Machine-learning estimates, not calculations

Compound  System  Method  Eb (isolated defects minus complex) for neutral defects [eV]
monoclinic HfO2  defect pair of an interstitial Be atom and the O self-interstitial  ML-HSE06  5.38